Surrogate-model predictions

polar orthorhombic HfO2, Fe-on-Hf substitution with an extra C atom between lattice sites as its nearest neighbour by ML-estimated HSE06 (remark: shallow levels aren't counted) → location of ε(+3/+2) above the valence band edge 1.75 eV